# Neural-network predictions for possibly hypothetical materials

| Crystal | Symmetry | Functional | Volume-normalized absorption cross section of a small nanosphere in water (700–1350 nm) [μm²/μm³] |
|---|---|---|---|
| NiTi6Zn4 | Cmcm | ML-DFT-r2SCAN | 4.7 |